Approximate values: calculated results with some random noise added.

Based on approximate r2SCAN, the segregation energy (from the interior of GaSb) for H_i at the InAs/GaSb(001) heterointerface (1.33×10¹⁴ per cm²) is estimated at -0.1 eV.
For Ge on Si's site next to S on O's site in α-quartz SiO2 (P3221) (remark: Ge_Si–S_O(+3) may not be converged; the host may rearrange around Ge_Si–S_O(+3)), approximate HSE06 gives the metastable transition level below conduction band (+3/+2) as 6.95 eV.
Turning to InBi on GaN(0001̄) (remark: this method failed its lab check), the approximate r2SCAN with HSE06 band edges hole barrier amounts to 1.1 eV.
The approximate HSE06 prediction for the binding energy (positive if they attract) (H_i(+1) + O_i(-1) → H_i–O_i(0)) of interstitial H next to interstitial O in alpha-quartz SiO2 (P3221) is 2.21 eV.
In the approximate HSE06 with spin–orbit coupling description of Sn_Si at the a-Ti₀.₅₀(Si,Ge)0.50/Si₀.₅Ge₀.₅ contact (sample 13, plane 4, site 1, neighbours: 2 Ge, 2 Si), the shift of the electron barrier is about -0.14 eV.
Approximate r2SCAN+rVV10 with HSE06 band edges hole barrier from the lower sheet into the upper for monolayer MoO₃ stacked on monolayer MoSi₂N₄ (remark: unreliable, as it has next to no gap; this method failed a lab check: barrier for holes): 2.47 eV.
Based on approximate r2SCAN (VASP, relaxed, force limit: 0.01), the shift of the electron barrier for a-Ti₀.₃₃(Si,Ge)0.67/Si₀.₅Ge₀.₅ contact sample #4 with Si-site B (plane 1, site #2, neighbors 2 × Ti, 2 × Ge, 2 × Si) is estimated at about 0.19 eV.
